Machine-learning estimates, not calculations

crystal	theory	remark	work of separation [J/m²]
Os(0001) deposited on MgAl₂O₄(001) (spinel type)	ML-estimated r2SCAN+rVV10	this method failed a lab check: a work of adhesion's change between two substrates	0.9
Cmcm VB(010) on Pm-3m Ti3AlN(110)	ML-estimated r2SCAN+rVV10	-	5.43
SrSnO₃(101) deposited on ZnSe(100)	ML-estimated r2SCAN+rVV10	-	1.1
YPt₂(110) deposited on Mo(110)	ML-estimated r2SCAN+rVV10	-	4.05
NbIr(100) deposited on YbIn(110)	ML-estimated r2SCAN+rVV10	-	3.4
Pm-3m LiTl(111) on Pm-3m Sc3InN(111)	ML-estimated r2SCAN+rVV10	-	1.78
F-43m BP(110) on R-3m KLaO2(10-14)	ML-estimated r2SCAN+rVV10	-	0.61
Hf(101̄1) deposited on rhombohedral GeTe(112̄0)	ML-estimated r2SCAN+rVV10	this method failed a lab check: work of separation	2.56